# Values estimated by a neural network

With ML-r²SCAN, we obtain for the crystalline Ti3YN4/a-ZrO2 interface (remark: a learned potential made the glass; this method failed a lab check) an effective metal work function of 3.57 eV.
Calculations on Bi2Te2S in P-1 with ML-r2SCAN+rVV10 (remark: without LO-TO splitting) yield a highest phonon wavenumber at q = 0 (without LO–TO splitting) of 254 1/cm.
With ML-r²SCAN, we obtain for Ca3Pd2Zn3 in Cmcm a shear modulus μ of 19.1 GPa.
Calculations on Y3Sc7In3C2 in P2 with ML-r²SCAN yield an estimated band gap Eg of 0.00 eV.
Calculations on the Er5Si3/Si(111) metal-semiconductor junction with ML-r2SCAN with HSE06 band edges (remark: this method failed a lab check; 4f levels left out) yield an electron injection barrier of 0.28 eV.
With ML-r2SCAN+rVV10, we obtain for the graphite/1L ZrSe3 contact an unrelaxed work of separation W_sep of 0.30 J m-2.
Calculations on Zr2Zn5MoN8 in R-3 with ML-r²SCAN yield a r2SCAN-calculated ε_inf of 8.8.
Calculations on SrAl2S4 in P63 with ML-r²SCAN yield an estimated band gap Eg of 3.97 eV.
Calculations on P4/mmm TiAlN2(110) [rock salt (100)] on Pm-3m Ti3AlC(100), fit 3 with ML-r2SCAN+rVV10 (remark: this method failed a lab check) yield a work per unit area to separate the interface into two free surfaces of 3.60 J m-2.
Calculations on the orthorhombic YF3(010)/cubic SrMnO3(100) heterointerface with ML-r2SCAN+rVV10 with HSE06 band edges yield a valence band offset of the film with respect to the substrate of -3.19 eV.
With ML-HSE06 + spin-orbit coupling, we obtain for the interface of GaP0.0625As0.9375 with GaP0.6875As0.3125, (001) orientation, at the in-plane lattice constant of GaAs (remark: this method failed a lab check) a valence band offset of the first layer with respect to the second layer of 0.16 eV.
With ML-r2SCAN+rVV10, we obtain for P42/mnm SnO2(110) on Fm-3m NbN(100) (remark: this method failed a lab check) a work per unit area to separate the interface into two free surfaces of 2.21 J m-2.
With ML-r2SCAN+rVV10, we obtain for I41/amd ScVO4(101) on P-43m Cu3VS4(110) (remark: this method failed a lab check) a work per unit area to separate the interface into two free surfaces of 0.84 J m-2.
With ML-r2SCAN+U, we obtain for AgPb2Zn2V3O12 in I41/acd a mh of 7.5 m_e.
Calculations on orthorhombic Mg4In5CuNi8Pd in Cmmm, No. 65 with ML-r²SCAN yield a room-temperature resistivity of 8.8 uOhm cm.
With ML-r²SCAN, we obtain for orthorhombic Ag2HgTeBr2 in Cmc21, No. 36 an ε_inf of 5.65.
Calculations on the (001) surface plane of tetragonal ordered Hg0.75Mg0.25Te in I-42m, No. 121 with ML-r²SCAN yield a VBM depth below vacuum of 5.47 eV.
With ML-r²SCAN, we obtain for orthorhombic Mn2TiAl in Pnma, No. 62 a B0 of 89 GPa.
With ML-r²SCAN, we obtain for Zn3Fe2Ni3S8 in P2/m an estimated band gap Eg of 0.00 eV.
Calculations on triclinic Sr4Mn2Ga2GeO11 in P1, No. 1 with ML-PBE0 yield a static relative permittivity of 14.2.
Calculations on an amorphous SiO2/HfO2 stack with an oxide layer whose cations are 50% magnesium and 50% indium at a combined areal density of 10.9×10¹⁴ cm⁻² with ML-r²SCAN (remark: a learned potential made the glass; this method failed a lab check; the HfO2 is largely crystalline) yield a threshold voltage shift of -0.264 V.
Calculations on the (001) surface plane of monoclinic Pd2PtSn4 in C2/m, No. 12 with ML-r²SCAN yield a surface energy of 0.92 J m-2.
With ML-r2SCAN with HSE06 band edges, we obtain for HfGa2 on InP(110) (remark: this method failed a lab check) an electron injection barrier of 0.25 eV.
Calculations on AcIr2In2 in I4/mmm with ML-r2SCAN+rVV10 yield a formation energy from the elements of -0.52 eV per atom.
With ML-r2SCAN+rVV10, we obtain for V_Y[0] in monoclinic Rb2Y2UTe6 in C2/c, No. 15 (Y-rich growth conditions) a ΔEf of 5.96 eV.
With ML-r2SCAN+rVV10, we obtain for amorphous Ga86Se14 oxide (remark: a learned potential made the glass) a material density of 5.06 g cm⁻³.
With ML-r2SCAN+rVV10, we obtain for melt-quenched amorphous zinc indium tin oxide (In/(Zn+In+Sn) = 0.32, Sn/(Zn+In+Sn) = 0.23) (remark: a learned potential made the glass) a material density of 6.38 g cm⁻³.
With ML-HSE06, we obtain for hexagonal YTeF in P63/mmc, No. 194 an ε_inf of 6.39.
With ML-r2SCAN+rVV10 with HSE06 band edges, we obtain for the trigonal La2O2Se(01-11)/orthorhombic Rb2Se3(110) heterointerface a valence band offset of the film with respect to the substrate of -0.25 eV.
With ML-r²SCAN, we obtain for Au in the Ta matrix (T = 450 K) a grain-boundary segregation free energy ΔG_seg of -0.58 eV.
Calculations on the interface of β-Al0.5In0.25Ga1.25O3 with β-AlGa0.75In0.25O3, (−201) orientation, at the in-plane lattice constant of β-Sc2O3 with an ML model of a dielectric-dependent hybrid + spin-orbit coupling (remark: this method failed a lab check) yield a conduction band offset of the second layer with respect to the first layer of 0.37 eV.
Calculations on triclinic V2Cr6Ge3Sb12O42 in P-1, No. 2 with ML-r2SCAN+U+rVV10 yield a CBM effective mass of 4.8 m_e.